{"compound": "ordered Ca₂Cd₀.₇₅Hg₀.₂₅Br₆", "space_group": "Pmc2₁", "method": "ML-r²SCAN+rVV10", "estimated band gap [eV]": 2.44}
{"compound": "junction between InAs₀.₀₆₂₅P₀.₉₃₇₅ and In₀.₉₃₇₅Ga₀.₀₆₂₅P grown on ZnSe(001)", "method": "ML-HSE06 + SOC", "remark": "this method failed a lab check", "valence band offset Ev(first layer) − Ev(second layer) [eV]": 0.06}
{"compound": "Ag3 Fe1", "space_group": "P4/mmm", "system": "(112) slab", "method": "ML-r²SCAN", "surface energy [J/m^2]": 1.14}
{"compound": "Ag2HgGeTe2S2", "space_group": "C2", "system": "Sb on Ge's site", "method": "an ML model of the study of a defect (r²SCAN+rVV10, against HSE06's band edges)", "remark": "further charges may be stable", "defect formation energy (DFE) with EF at the center of the band gap, under defect-favoring growth conditions [eV]": 0.72}
{"compound": "Al1 Na3 S3", "space_group": "P2₁/c", "system": "(101̄) slab", "method": "ML-RPBE", "C adsorption energy (RPBE) [eV]": 4.77}
{"compound": "Cs2 P2 Sn1", "space_group": "Ibam", "system": "(010) slab, from the bulk band edges", "method": "ML-r²SCAN", "valence band maximum below the vacuum level [eV]": 2.58}
{"compound": "junction between BaTiO₃ and La₀.₅Y₀.₅LuO₃ grown on PrScO₃(001)", "method": "an ML model of a dielectric-dependent hybrid + SOC", "remark": "this method failed a lab check", "conduction band offset Ec(second layer) − Ec(first layer) [eV]": 3.53}
{"compound": "amorphous As₃₀Ga₈Se₅₁Te₁₁", "method": "ML-r²SCAN+D3", "remark": "a learned potential made the glass", "energy of formation (E_form) [eV atom⁻¹]": -0.11}
{"compound": "amorphous Si₀.₇₃Sc₀.₂₇O₀.₉₃₂N₀.₆₂₂", "method": "ML-r²SCAN", "remark": "a learned potential made the glass", "energy of formation (E_form) [eV atom⁻¹]": -2.30}
{"compound": "amorphous As17Ge6Sb11Te66", "method": "ML-HSE06", "remark": "a learned potential made the glass", "estimated energy gap excluding band tails [eV]": 1.24}
{"compound": "amorphous Si57Zr43 oxide", "method": "ML-r²SCAN+rVV10", "remark": "a learned potential made the glass", "formation energy relative to the pure elements [eV atom⁻¹]": -3.22}
{"compound": "La1 Mg2 N6 Zr3", "space_group": "C2/m", "method": "ML-r²SCAN", "modulus of rigidity [GPa]": 124}
{"compound": "Cu3 Ge1 Mg1 O12 Tc3", "space_group": "R3", "method": "ML-r²SCAN+U", "modulus of rigidity [GPa]": 96}
{"compound": "Be2 Ca3 Ni6 Ru1", "space_group": "R3̄m", "method": "ML-r²SCAN", "estimated band gap [eV]": 0.00}
{"compound": "interface between CaMo and a-HfO₂", "method": "ML-r²SCAN", "remark": "a learned potential made the glass; this method failed a lab check", "effective gate work function φm,eff [eV]": 3.27}
{"compound": "amorphous As75Al25 oxynitride with 18% N", "method": "ML-r²SCAN", "remark": "a learned potential made the glass", "energy of formation (E_form) [eV atom⁻¹]": -1.87}
{"compound": "amorphous 85.2Ga₂O₃–14.8SrO (mol%)", "method": "ML-HSE06", "remark": "a learned potential made the glass", "estimated electronic gap counting tail states [eV]": 4.12}
{"compound": "Ag2 In3 Sr2", "space_group": "C2/m", "method": "ML-r²SCAN+rVV10", "estimated band gap [eV]": 0.00}
{"compound": "Mg2 Se4 Si1", "space_group": "Pnma", "system": "terbium substitutional on magnesium", "method": "ML-r²SCAN with HSE06 band edges", "remark": "further charges may be stable; 4f levels left out", "donor level (+/0) above Ev [eV]": 2.59}
{"compound": "B4 Cd1 Nb1 Zr2", "space_group": "P6̄m2", "system": "(0001) slab", "method": "ML-r²SCAN", "adsorption energy E_ads of N at the r2SCAN level [eV]": -2.49}
{"compound": "Br5 K2 N1 O1 Tc1", "space_group": "Pnma", "method": "ML-r²SCAN", "effective hole mass [m_0]": 6.1}
{"compound": "SiGe(110) on a SrTiO₃(100) substrate", "method": "ML-r²SCAN+rVV10 with HSE06 band edges", "valence band offset Ev(film) − Ev(substrate) [eV]": 2.93}
{"compound": "Cl1 K1 O4", "space_group": "F4̄3m", "method": "ML-r²SCAN", "effective hole mass [m_0]": 5.9}
{"compound": "RuSi(100) contacted by CoSi(100)", "method": "ML-r²SCAN+rVV10 with HSE06 band edges", "remark": "this method failed a lab check", "Schottky barrier to the conduction band [eV]": 0.46}